1. CaSi on an AlGaAs$_2$(001) substrate: ML-DFT-r2SCAN interface energy -0.5 J/m²
2. Hf$_2$Pd on an InP(001) substrate: ML-DFT-r2SCAN interface energy -0.3 J/m²
3. ScAu on a GaP(110) substrate: ML-DFT-r2SCAN interface energy -0.1 J/m²
4. TiS on a CdS(0001) substrate: ML-DFT-r2SCAN interface energy -0.1 J/m²
5. TiOs on CdTe(110): ML-DFT-r2SCAN interface energy 1.2 J/m²
6. Ti$_3$Ga on a 3C-SiC(110) substrate: ML-DFT-r2SCAN interface energy 1.1 J/m²
7. IrGa on InGaAs2(001): ML-DFT-r2SCAN interface energy 0.8 J/m²
8. VH2 on AlGaAs2(001): ML-DFT-r2SCAN interface energy 1.2 J/m²
9. Y5Sn3 on H-terminated diamond(111): ML-DFT-r2SCAN interface energy 0.0 J/m²
10. Zr$_2$Cu on a GaN(0001) substrate: ML-DFT-r2SCAN interface energy -1.0 J/m²
11. ZrIr$_2$ on a β-Ga$_2$O$_3$(001) substrate: ML-DFT-r2SCAN interface energy 0.0 J/m²
12. Lu3Si5 on AlGaN2(0001): ML-DFT-r2SCAN interface energy 0.1 J/m²
13. Be$_5$Au on a Si(001) substrate, with Pt segregation: ML-DFT-r2SCAN interface energy 0.4 J/m²
14. ZrH on an AlGaSb$_2$(110) substrate: ML-DFT-r2SCAN interface energy 0.2 J/m²
15. LuSi on a diamond(111) substrate: ML-DFT-r2SCAN interface energy 3.1 J/m²
16. La2Ni3 on SiGe(110): ML-DFT-r2SCAN interface energy -1.4 J/m²
17. YAs on a GaSb(110) substrate: ML-DFT-r2SCAN interface energy 0.6 J/m²
18. TaAl$_3$ on a Ga$_2$AsP(001) substrate: ML-DFT-r2SCAN interface energy 1.1 J/m²
19. VSi$_2$ on a ZnSe(110) substrate: ML-DFT-r2SCAN interface energy 1.7 J/m²
20. Hf2Si on InGaP2(110): ML-DFT-r2SCAN interface energy 0.4 J/m²
21. RhSi on a c-BN(001) substrate: ML-DFT-r2SCAN interface energy 4.2 J/m²
22. Mo$_3$S$_4$ on a Si(111) substrate: ML-DFT-r2SCAN interface energy 0.7 J/m²
23. YB$_2$ on a c-BN(110) substrate: ML-DFT-r2SCAN interface energy 3.6 J/m²
24. TaRh3 on H-terminated diamond(111): ML-DFT-r2SCAN interface energy 1.4 J/m²